Surrogate-model predictions

zinc blende SiGe [F-43m], Sb substituting for Ge next to Cd substituting for Si (SbGe–CdSi), compositionally ordered alloy by estimated HSE06 hybrid DFT (remark: shallow levels aren't counted) -> (0/-) CTL above the VBM 0.23 eV